Output of a DFT surrogate for possibly hypothetical materials (not simulated directly)

formula, space group, method, "constant-volume specific heat (Cv, 298 K) [J/(g K)]"
Al2Mg2Te4S, P-3m1, ML-r²SCAN+rVV10, 0.325
Cs2Sr2C3O9, I213, ML-r²SCAN, 0.442
GaInAg2Se4, Cc, ML-r²SCAN+rVV10, 0.266
MoFeO3, P-1, ML-r²SCAN+U+rVV10, 0.480
MgRbCl3, P63/mmc, ML-r²SCAN+rVV10, 0.544
RbMgSiO3F, P-62m, ML-r²SCAN, 0.622
MoSn2Ba3O9, C2/m, ML-r²SCAN+U, 0.349
K2CO3, C2/m, ML-r²SCAN+rVV10, 0.791
YLiTe2, R-3m, ML-r²SCAN, 0.276
Ba4Mn3O10B, Amm2, ML-r²SCAN+U, 0.401
Ga3Ca2Li3SrN6, Pna21, ML-r²SCAN, 0.600
Ga5Bi3O12, Ia-3d, ML-r²SCAN, 0.339
Rb2Ag2PuS4, C2/m, ML-r²SCAN+rVV10, 0.282
NbCrF6, P-1, ML-r²SCAN+U, 0.650
SnCs2B2, P-3m1, ML-r²SCAN, 0.254
ZnNiF4, Cmmm, ML-r²SCAN+U, 0.636